Estimated by a model fitted to DFT

[ML-HSE06] wurtzite gallium(III) nitride, oxygen–hafnium defect pair (O_i–Hf_Ga): binding energy (positive if they attract) (between neutral defects) = 1.28 eV
[surrogate HSE06] 3C-SiC (F-43m), Ge on C's site next to interstitial Be: binding energy (positive if they attract) (Ge_C(0) + Be_i(0) → Ge_C–Be_i(0)) = 0.31 eV
[estimated HSE06] wurtzite aluminium nitride, nickel–silver defect pair (Ni_Al–Ag_Al): binding energy (positive if they attract) (Ag_Al(0) + Ni_Al(0) → Ag_Al–Ni_Al(0)) = 0.46 eV
[surrogate HSE06] m-hafnium dioxide, lithium–molybdenum defect pair (Li_i–Mo_Hf): binding energy (positive if they attract) (Fermi level at the host's own trapped hole's level) = -0.26 eV
[surrogate HSE06] alpha-aluminium oxide (R-3c, No. 167), chromium–titanium defect pair (Cr_i–Ti_Al): binding energy (positive if they attract) (Ti_Al(0) + Cr_i(0) → Ti_Al–Cr_i(0)) = 1.07 eV
[ML-estimated HSE06] β-gallia (C2/m, No. 12), nickel–vacancy defect pair (Ni_i–V_Ga): binding energy (positive if they attract) (v_Ga(-1) + Ni_i(+2) → v_Ga–Ni_i(+1)) = 3.05 eV
[estimated HSE06] low quartz (silicon dioxide), sulfur–oxygen defect pair (S_O–O_Si): binding energy (positive if they attract) (between neutral defects) = 3.11 eV